Surrogate-model predictions

crystal & method & remark & work of separation W_sep [J/m²] \\
\hline
Cmcm Zr3AlN(010) on R-3m SrCN2(01-12) & surrogate r2SCAN+rVV10 & this method failed a lab check: work of separation & 1.19 \\
Cmce Ga(100) on P4/nmm ZrSiSe(001) & surrogate r2SCAN+rVV10 & - & 0.47 \\